Estimates, from a fitted model

For each compound: ML-estimated enthalpy of formation [eV/at.]; ML-estimated thermal conductivity [W/(m K)]; ML-estimated Debye temperature [kelvins]
MgH₆SeO₇ (Cc): -1.32 1.51 411
Al₂Si₂Se₇ (Fd3̄m): -0.76 1.51 201
S₂GeH₄O₁₀: -1.42 1.73 404
OsIn: 0.17 21.1 263
Tm4PtAl12: -0.54 24.4 411
SrSeS₄: -0.83 1.23 235
FeCu₃B₂Pd₃O₁₃: -1.18 4.94 422
CuP₀.₀₈As₀.₉₂O₅.₅H₄: -1.16 2.63 393